At the ML-DFT (r2SCAN) level, YAu2 (space group Cmce, no. 64) shows a lowest plasmon of 11.4 eV.
According to ML-DFT (r2SCAN), Ti2Al6Cu19Sn6Pt3 (space group P-3m1, no. 164) has a lowest plasmon of 15.1 eV.
At the ML-DFT (r2SCAN) level, La2ScNiTh2Al3 (space group Amm2, no. 38) shows a lowest plasmon of 13.0 eV.
According to ML-DFT (r2SCAN), Ba2PdPt3Sn4 (space group P-4m2, no. 115) has a lowest plasmon of 11.6 eV.